These calculated values have been blurred a little, so none is exact

approximate DFT-HSE06 run on β-gallia [C2/m], complex of Hf on the Ga site and S on the O site finished: pairing energy for neutral pair from neutral constituents (isolated defects minus complex) = -0.29 eV
approximate DFT-HSE06 run on baddeleyite-type hafnium dioxide, complex of H at an interstitial site and N at an interstitial site (remark: H_i–N_i can rearrange into a lower defect) finished: (+3/+4) CTL above the VBM = 1.22 eV
approximate DFT-r2SCAN run on SiC [F-43m], O migration by the vacancy mechanism, 3C, on C's site, paired with a vacancy of C, charge +2 finished: migration barrier for 3D percolation = 4.84 eV
approximate DFT-HSE06 run on monoclinic zirconium oxide [P21/c], complex of F on the O site and Ti on the Zr site finished: pairing energy for F_O× + Ti_Zr′ ⇌ (F_O–Ti_Zr)′ (isolated defects minus complex) = 0.33 eV
approximate DFT-HSE06 run on cubic Y2O3 [Ia-3], Ca on Y's site next to Ge on Y's site (remark: some electrons of Ca_Y–Ge_Y(-3) may be the host's own; some electrons of Ca_Y–Ge_Y(-4) may be the host's own) finished: (-4/-3) CTL above the VBM = 5.53 eV
approximate DFT-HSE06 run on wurtzite aluminium nitride [P63mc], complex of Si on the Al site and Zn on the Al site finished: pairing energy for neutral pair from neutral constituents (isolated defects minus complex) = 6.02 eV